La4ON2 (space group No. 166) by ML-r2SCAN => formation enthalpy -1.75 eV atom⁻¹
Cs4K3Pu2Ag3F19 (space group No. 139) by ML-r2SCAN => formation enthalpy -2.94 eV atom⁻¹
Ti2AgMoIr3 (space group No. 15) by ML-r2SCAN => formation enthalpy -0.52 eV atom⁻¹
Ag3AuSe10 (space group No. 147) by ML-r2SCAN+rVV10 => formation enthalpy -0.02 eV atom⁻¹